All values below are estimates from a machine-learned model of what the named method would give, not calculations or measurements. Some random noise has been added.

Surrogate r2SCAN puts the bulk-to-interface transfer energy (dopant energy at the best interface site minus that in the semiconductor) for the NbO/Si (111) interface with P at a site normally held by Si (remark: an idealized interface) at about -1.65 eV.
According to surrogate r2SCAN, the best-site segregation energy (interface minus semiconductor interior) for an interface between a-Sc0.8Y0.2O1.5 and Si (001) containing an interstitial Zn atom (remark: an idealized interface; a learned potential made the glass) equals about -0.8 eV.
[surrogate r2SCAN] The best-site segregation energy for the Ta2Ni (relaxed from COD 1524530)/Si (111) heterointerface hosting one Zn atom in place of a host Si atom (remark: an idealized interface) is -1.9 eV.
With the surrogate r2SCAN functional, the segregation energy (minimum dopant energy over interface sites minus its energy within the semiconductor) for Sn on the Ge sublattice at the plane of contact between Li and Ge (110) (remark: an idealized interface) works out to 0.05 eV.
The predicted bulk-to-interface transfer energy (dopant energy at the best interface site minus that in the semiconductor) for an interface between Hf2Cu and Si (110) containing Zr at an interstitial site (remark: an idealized interface), using surrogate r2SCAN, is about -1.64 eV.
According to surrogate r2SCAN, the dopant segregation energy (positive if the dopant prefers the semiconductor interior to every interface site) for an interstitial O atom located at the Si (111)/V3Pd (relaxed from COD 1523039) boundary (remark: an idealized interface) equals about -1.08 eV.
If you need the interface segregation energy (referenced to the dopant inside the semiconductor, negative if the best interface site attracts it) for YGa2 on Si (111) with a substitutional P atom at the interface (remark: an idealized interface), surrogate r2SCAN gives -0.8 eV.
Modelling Hf at an interstitial site where Ti5Si3 meets Ge (001) (remark: an idealized interface) with surrogate r2SCAN, one finds that the best-site segregation energy is -2.5 eV.
